# Surrogate-model predictions for possibly hypothetical materials (not first-principles results)

- Ca3Ge2Sr (No. 81), calcium hopping between interstitial positions, ion charge: 2, path: the easiest: ML-r²SCAN on a learned potential's paths barrier height for migration 0.3 eV
- O40Ta7V7WZr (No. 1), migration of the vanadium vacancy, ion charge: 2, path: the easiest: ML-HSE06 on a learned potential's paths barrier height for migration 2.3 eV
- BaCa3O9PtSr (No. 12), migration of the platinum vacancy, ion charge: 1, path: the easiest: ML-HSE06 on a learned potential's paths barrier height for migration 2.6 eV
- Hf9Mo4Se (No. 194), selenium hopping between interstitial positions, path: the easiest: ML-r²SCAN on a learned potential's paths barrier height for migration 2.2 eV
- Ge2O12Si2Sr3Zn (No. 2), migration of the oxygen vacancy, ion charge: -2, path: the easiest: ML-r²SCAN on a learned potential's paths barrier height for migration 0.8 eV
- Al3Zr (No. 139), aluminum hopping between interstitial positions, path: the easiest: ML-r²SCAN on a learned potential's paths barrier height for migration 0.7 eV
- As4Ba3In2 (No. 15), barium hopping between interstitial positions, ion charge: 3, path: the easiest: ML-r²SCAN on a learned potential's paths barrier height for migration 0.7 eV
- Al2CaO4 (No. 227), calcium hopping between interstitial positions, ion charge: 2, path: the easiest: ML-r²SCAN on a learned potential's paths barrier height for migration 0.6 eV